Estimates, from a fitted model

Columns: ML-estimated stiffness coefficient C11 [GPa]; ML-estimated total thermal conductivity [W/(m K)]
Co0.92Zn0.08, 252, 74
Cs<sub>2</sub>S<sub>3</sub>Sn<sub>2</sub>, 33.3, 0.65
Cl<sub>4</sub>Mn, 26.7, 1.5
Y2CdPt3, 200, 20
Nd<sub>0.83</sub>Y<sub>0.17</sub> (R-3m), 57, 10
H2Te (Fm-3m), 14.2, 4.7
Mg<sub>0.99</sub>Mn<sub>0.01</sub>O<sub>2</sub>H<sub>2</sub>, 159, 16
RhW, 550, 70
Ru<sub>0.91</sub>V<sub>0.09</sub>, 507, 45
F<sub>9</sub>Fe<sub>2</sub>K<sub>5</sub>, 77, 1.8
Co<sub>0.9</sub>Mn<sub>0.1</sub>, 242, 64
RhS<sub>1.86</sub>O<sub>0.1</sub> (Pa-3), 200, 5.1
Rh2Pd, 352, 110
Sr(HO)2, 87, 8
BaGa<sub>2</sub>O<sub>4</sub>, 124, 3.7
La<sub>0.95</sub>Ho<sub>0.05</sub>GaO<sub>3</sub>, 271, 4.9
CdF<sub>17</sub>Ga<sub>3</sub>K<sub>6</sub>, 66, 1.9
Cl<sub>2</sub>CsLi, 35.1, 0.77
Mg<sub>0.97</sub>Cr<sub>0.03</sub>O<sub>2</sub>H<sub>2</sub>, 157, 14
CoCrIr, 400, 33
KCl<sub>0.4</sub>Br<sub>0.6</sub> (Fm-3m), 37.1, 3.0
B<sub>2</sub>CCeCo<sub>2</sub>, 322, 10
Gd<sub>4.13</sub>Mg<sub>0.87</sub>Co (F-43m), 70, 1.2
W0.6I0.4, 124, 5.0